Surrogate-model predictions

According to estimated r²SCAN+rVV10, F-43m GaAs(100) on P4/nmm LaOBr(001) has a work of separation of 0.43 J/m².

According to estimated r²SCAN+rVV10, the hexagonal Ti2AlC(0001)/hexagonal Re(10-11) interface has a work of separation of 5.77 J/m².

At the estimated r²SCAN+rVV10 level, the cubic BeS(110)/orthorhombic Sr2Nb2O7(010) interface shows a work of separation of 0.32 J/m².

At the estimated r²SCAN+rVV10 level, the orthorhombic ZrGe2(010)/cubic CsPbCl3(110) interface (remark: this method failed a lab check: work of separation) shows a work of separation of 0.67 J/m².

At the estimated r²SCAN+rVV10 level, I41/amd Mo2N(101) on Pnnm Pd2B(101) shows a work of separation of 4.18 J/m².

At the estimated r²SCAN+rVV10 level, the cubic Mg2Si(110)/monoclinic YTaO4(001) interface shows a work of separation of 1.1 J/m².

At the estimated r²SCAN+rVV10 level, Fm-3m Al(110) on R-3m CaCN2(11-20) (remark: this method failed a lab check: work of separation) shows a work of separation of 0.68 J/m².

At the estimated r²SCAN+rVV10 level, the monoclinic TaS3(10-1)/orthorhombic Ca2SiO4(100) interface (remark: this method failed a lab check: work of separation) shows a work of separation of 0.47 J/m².

At the estimated r²SCAN+rVV10 level, Fm-3m YB12(100) on Fd-3m ZrMo2(100) shows a work of separation of 5.73 J/m².

At the estimated r²SCAN+rVV10 level, the WB(110)/Ce(111) interface (remark: this method has passed no lab check, and failed one on pairs that react) shows a work of separation of 3.44 J/m².

At the estimated r²SCAN+rVV10 level, R-3m YOF(01-12) on C2/c Ta2O5(111) shows a work of separation of 1.68 J/m².

According to estimated r²SCAN+rVV10, the cubic TbHg(100)/Pu2C3-type Y2C3(100) interface has a work of separation of 2.8 J/m².

According to estimated r²SCAN+rVV10, the cubic CoSi2(111)/tetragonal Ta2Si(112) interface has a work of separation of 3.79 J/m².

According to estimated r²SCAN+rVV10, the cubic SrPd2(111)/cubic HfO2(111) interface (remark: this method failed a lab check: work of separation) has a work of separation of 1.2 J/m².

According to estimated r²SCAN+rVV10, the orthorhombic Pd3S(001)/tetragonal Ir3Si(110) interface has a work of separation of 3.24 J/m².

According to estimated r²SCAN+rVV10, the hexagonal CdS(0001)B/rhombohedral InSe(0001) interface has a work of separation of 0.38 J/m².

At the estimated r²SCAN+rVV10 level, Fm-3m SrO(100) on Fd-3m C(110) shows a work of separation of 0.61 J/m².

At the estimated r²SCAN+rVV10 level, the hexagonal NbB2(10-11)/α-Co2Si(001) interface shows a work of separation of 3.83 J/m².

According to estimated r²SCAN+rVV10, P4/mmm NbIr(110) on P63/m Si3N4(10-10) (remark: this method failed a lab check: work of separation) has a work of separation of 3.5 J/m².

At the estimated r²SCAN+rVV10 level, the cubic HfRu(100)/chalcopyrite AgAlTe2(110) interface (remark: this method failed a lab check: work of separation) shows a work of separation of 2.48 J/m².

At the estimated r²SCAN+rVV10 level, Pnnm RuSb2(110) on P42/nmc HfO2(100) shows a work of separation of 0.7 J/m².

According to estimated r²SCAN+rVV10, the α-CaF2(111)/tetragonal LuPO4(100) interface has a work of separation of 1.07 J/m².

At the estimated r²SCAN+rVV10 level, the hexagonal Hf5Ge3(0001)/trigonal SrMg2As2(0001) interface (remark: this method failed a lab check: work of separation) shows a work of separation of 2.19 J/m².

At the estimated r²SCAN+rVV10 level, the face-centered cubic Rh(110)/chalcopyrite MgGeP2(001) interface (remark: this method failed a lab check: work of separation) shows a work of separation of 3.73 J/m².